Estimated by a model fitted to DFT

PdHg (110) deposited on InTe (111) was studied in ML-predicted r²SCAN+rVV10, where its ideal work of separation equals 1.47 J m⁻². Within ML-predicted r²SCAN+rVV10, LaRu₂ (111) deposited on CdBr₂ (0001) (remark: this method failed a lab check: work of separation) is found to have an ideal work of separation of 0.83 J m⁻². Within ML-predicted r²SCAN+rVV10, a Be (0001)/Ta₂C (011̄1) (anti-CdI2 type) stack (remark: this method has passed no lab check, and failed one on pairs that react) is found to have an ideal work of separation of 3.69 J m⁻². Within ML-predicted r²SCAN+rVV10, Pmmn Ag3Sn(100) on I4/mmm In(101) is found to have an ideal work of separation of 1.27 J m⁻². TaC (100) deposited on Li₂AgSb (110) was studied in ML-predicted r²SCAN+rVV10 (remark: this method failed a lab check: work of separation), where its ideal work of separation equals 1.16 J m⁻². LaPd₃ (110) deposited on SrTl (110) was studied in ML-predicted r²SCAN+rVV10, where its ideal work of separation equals 2.74 J m⁻². Within ML-predicted r²SCAN+rVV10, TaN (101̄1) [P6̄2m] deposited on SrO (100) (remark: this method failed a lab check: work of separation) is found to have an ideal work of separation of 1.28 J m⁻². Within ML-predicted r²SCAN+rVV10, CuAu (001) deposited on BaMoO₃ (110) is found to have an ideal work of separation of 1.46 J m⁻². Within ML-predicted r²SCAN+rVV10, MoP (101̄1) deposited on Ba₂ZnN₂ (101) (remark: this method failed a lab check: work of separation) is found to have an ideal work of separation of 1.28 J m⁻². Within ML-predicted r²SCAN+rVV10, FeAl₃Si₂ (100) deposited on LaBO₃ (011) (remark: this method failed a lab check: work of separation) is found to have an ideal work of separation of 1.06 J m⁻². Within ML-predicted r²SCAN+rVV10, an Au (001)/TiSi₂ (010) (C49 structure) stack (remark: this method has passed no lab check, and failed one on pairs that react) is found to have an ideal work of separation of 2.84 J m⁻². Ni₃N (0001) deposited on CuRhO₂ (101̄4) was studied in ML-predicted r²SCAN+rVV10 (remark: this method failed a lab check: work of separation), where its ideal work of separation equals 2.78 J m⁻². P6/mmm YSi2(10-11) on R-3m Bi4Se3(0001) was studied in ML-predicted r²SCAN+rVV10, where its ideal work of separation equals 0.6 J m⁻². P42/mmc PtS(001) on Fm-3m LiI(100) was studied in ML-predicted r²SCAN+rVV10, where its ideal work of separation equals 0.22 J m⁻². Within ML-predicted r²SCAN+rVV10, Al (100) deposited on ZrSi₂ (021) is found to have an ideal work of separation of 1.99 J m⁻². Within ML-predicted r²SCAN+rVV10, Ba₅Nb₄O₁₅ (0001) deposited on YOF (0001) is found to have an ideal work of separation of 0.35 J m⁻².